* Ta0.52Si0.32Al0.16Ox glass: ML-DFT-r2SCAN (remark: a learned potential made the glass) energy of formation per atom -2.96 eV per atom
* BaSc2GeS2 (P-3m1), (01-12) surface: ML-DFT-r2SCAN work function Φ 3.15 eV
* ZrSi (zirconium monosilicide) (Pnma), Si/Zr site exchange, charge: 0: ML-DFT-r2SCAN E_f (close antisite pair) 5.86 eV
* C16H26Cl2N4O4Pt (P-1), Pt_C, defect formation energy minimized over growth conditions: ML-r2SCAN with HSE06 band edges (remark: further charges may be stable) formation energy for E_F in the middle of the band gap 2.17 eV
* YNbO4 (yttrium orthoniobate) (P2/c), O vacancy hopping, ion charge: -2, path: the easiest: ML-HSE06 on a learned potential's paths migration energy barrier 0.85 eV
* Sc5TaAlNi10Ir (P4/nmm): ML-DFT-r2SCAN plasma frequency 2.86 eV
* CaMg2Bi2(0001) (P-3m1) contacted by ScS(100) (Fm-3m): ML-r2SCAN+rVV10 with HSE06 band edges (remark: this method failed a lab check) E_c − E_F at the interface 0.41 eV
* Ge12SiP2(11-21) surface (P312): ML-DFT-r2SCAN specific surface energy 1.13 J/m²
* GaSb0.5P0.5/GaP0.4375As0.5625 heterojunction on a (001) AlP substrate: ML-HSE06 + spin-orbit coupling (remark: this method failed a lab check) CBM of GaAs0.5625P0.4375 relative to GaP0.5Sb0.5 0.29 eV
* TlBa2RuO6 (C2/m): ML-DFT-HSE06 estimated E_g 1.78 eV
* crystalline Ru3Pt in contact with SiO2: ML-DFT-r2SCAN (remark: a learned potential made the glass) unrelaxed W_ad 0.61 J/m²
* MgNiB4 (Cmmm): ML-DFT-r2SCAN K_0 195 GPa
* La3Sc6GeAu2C3 (Pmmm): ML-DFT-r2SCAN elastic shear modulus 50 GPa
* YH2(110) (Fm-3m) deposited on AlN(11-20) (P6_3mc): ML-r2SCAN+rVV10 (remark: this method failed a lab check) ideal work of separation (W_sep) 1.45 J/m²
* Au(001) on LaInO3(010) (orthorhombic perovskite structure): ML-r2SCAN+rVV10 with HSE06 band edges E_c − E_F at the interface 2.59 eV
* R-3m Sr2NBr(0001) on Fm-3m AgCl(100), fit 2: ML-r2SCAN+rVV10 with HSE06 band edges VBM of Sr2NBr relative to AgCl 0.37 eV
* Pt(111)–K2NiF4-type Sr2TiO4(001) interface: ML-r2SCAN+rVV10 (remark: this method failed a lab check) separation work 1.18 J/m²
* Hf2MgSc9(110) surface (P4/mmm): ML-r2SCAN+rVV10 work function Φ 3.40 eV
* VMoCl3 (R-3): ML-r2SCAN+U (remark: without LO-TO splitting) ω_max(Γ) 306 cm⁻¹
* RuNiFeTi (Pmmm): ML-DFT-r2SCAN plasma frequency 4.40 eV
* Al0.875Ga0.125As0.625Sb0.375/In0.5625Al0.3125Ga0.125P heterojunction on a (001) InP substrate: ML-HSE06 + spin-orbit coupling (remark: this method failed a lab check) CBM of In0.5625Al0.3125Ga0.125P relative to Al0.875Ga0.125As0.625Sb0.375 -0.15 eV
* SnSrLi2S4(010) surface (Pmn2_1): ML-DFT-r2SCAN ionisation energy 6.15 eV
* Zn(0001)/ML PtS2 junction: ML-r2SCAN+rVV10 work per unit area to rigidly separate the interface 0.58 J/m²
* Os(0001)–Sr-ended orthorhombic perovskite-type SrHfO3(101) interface: ML-r2SCAN+rVV10 with HSE06 band edges E_c − E_F at the interface 2.83 eV